# Learned estimates of DFT results for real and hypothetical materials

formula; space group; method; interband ε2 (1.5 eV)
In1 Mg3 Y12 Zn6; P6̄m2, hexagonal; ML-r2SCAN; 21.3